CuZn$_2$LaSe$_4$ (space group I$\bar{4}$2m) by ML-HSE06 → electronic contribution to the dielectric constant 7.22
SrMgO$_2$ (space group P3$_1$21) by ML-HSE06, on the structure from r2SCAN → ε$_∞$ (HSE06) 2.99
Sr$_5$Mo$_3$O$_{14}$ (space group Cc) by ML-r²SCAN → electronic contribution to the dielectric constant 4.28
ZrTaO$_4$Br (space group C2) by ML-r²SCAN → electronic contribution to the dielectric constant from r2SCAN 4.50
Ag$_2$In$_2$GeS$_6$ (space group Cc) by ML-r²SCAN → electronic contribution to the dielectric constant 6.03
Bi$_6$CrO$_{12}$ (space group R$\bar{3}$) by ML-r²SCAN → electronic contribution to the dielectric constant 9.3
Li$_2$CaB$_6$Te$_2$ (space group Cm) by ML-r2SCAN+rVV10 and PBEsol → electronic contribution to the dielectric constant 9.3
Ba2Co(BO3)2 (space group C2/m) by ML-HSE06 → electronic contribution to the dielectric constant 3.30
triclinic YCuW₂O₈ (space group #2) by ML-HSE06 → electronic contribution to the dielectric constant 4.46
tetragonal Tl₂WBr₆ (space group #139) by ML-HSE06 → electronic contribution to the dielectric constant 4.76
La$_4$ScIn$_3$Te$_4$O$_8$ (space group P4/nmm) by ML-r²SCAN → electronic contribution to the dielectric constant 6.87
Fr$_2$SiB$_4$O$_9$ (space group C2) by ML-r²SCAN → electronic contribution to the dielectric constant from r2SCAN 2.54
NaScAs$_2$O$_7$ (space group P$\bar{4}$) by ML-HSE06 → electronic contribution to the dielectric constant 2.96
MnAl$_2$Te$_3$S (space group P1) by ML-HSE06 → electronic contribution to the dielectric constant 6.25
C$_4$H$_{11}$NO$_4$ (space group Pca2$_1$) by ML-HSE06 → electronic contribution to the dielectric constant 2.29
YGaBN3 (space group P21/c) by ML-r²SCAN → electronic contribution to the dielectric constant 5.27
Ac$_3$FeO$_6$ (space group Pmm2) by ML-HSE06, on the structure from r2SCAN → electronic contribution to the dielectric constant 3.94
Zn$_2$GeSiN$_4$ (space group I$\bar{4}$) by ML-r²SCAN → electronic contribution to the dielectric constant 5.14
MnCd6Cu4Ge2Se13 (space group P21/c) by ML-r²SCAN → electronic contribution to the dielectric constant from r2SCAN 8.7
MgC$_6$B$_2$O$_4$N$_2$·2H$_2$O (space group P$\bar{1}$) by ML-r2SCAN+rVV10 and HSE06 → electronic contribution to the dielectric constant 2.66
InAlP2S8 (space group P222) by ML-r2SCAN and r2SCAN+rVV10 → electronic contribution to the dielectric constant 3.92
Sr$_4$TaNbN$_6$ (space group C2/c) by ML-r²SCAN → electronic contribution to the dielectric constant 5.66
Gd$_2$Mg$_3$Sc$_2$N$_6$ (space group Cmm2) by ML-r²SCAN → electronic contribution to the dielectric constant from r2SCAN 7.24
TiGeO$_3$ (space group P2$_1$/m) by ML-HSE06, on the structure from r2SCAN+U+rVV10 → ε$_∞$ (HSE06) 4.79
Rb$_2$Sn$_2$S$_5$ (space group C2/c) by ML-r2SCANh → electronic contribution to the dielectric constant 4.52
Mg$_2$GeTe$_4$ (space group I$\bar{4}$2m) by ML-r2SCAN and r2SCAN+rVV10 → electronic contribution to the dielectric constant 6.69
Nd$_2$InFeO$_6$ (space group C2/c) by ML-r²SCAN → electronic contribution to the dielectric constant from r2SCAN 4.99
Ca4Sb2O (space group I4/mmm) by ML-r²SCAN → electronic contribution to the dielectric constant from r2SCAN 7.76
YNbO4 (space group C2/c) by ML-HSE06 → electronic contribution to the dielectric constant 4.25
Rb$_2$Ga$_2$Sb$_2$O$_7$ (space group P$\bar{3}$m1) by ML-r2SCANh → electronic contribution to the dielectric constant 2.99
Sr$_3$Cd$_2$Sb$_2$Se$_2$ (space group R$\bar{3}$m) by ML-r²SCAN → electronic contribution to the dielectric constant from r2SCAN 8.3
Tl$_4$BaTe$_7$ (space group C2) by ML-r2SCAN and r2SCAN+rVV10 → electronic contribution to the dielectric constant 14.0